| formula | symmetry | system | method | remark | result |
|---|---|---|---|---|---|
| Pd8In2Po | P4/mmm | - | ML-r2SCAN | - | K0 142 GPa |
| Ga0.9375In0.0625P–GaP heterointerface on a (001) InP substrate | - | - | ML-HSE06+SOC | this method failed a lab check | valence band discontinuity ΔEv (positive if higher in the first layer) 0.0 eV |
| Pt8Cu7In3 | Cmmm | (110) surface | ML-r2SCAN+rVV10 | - | E_vac − EF 4.8 eV |
| a-In0.56Sn0.32Ti0.12O1.72 | - | - | ML-r2SCAN+rVV10 | a learned potential made the glass | ΔEf -2.0 eV per atom |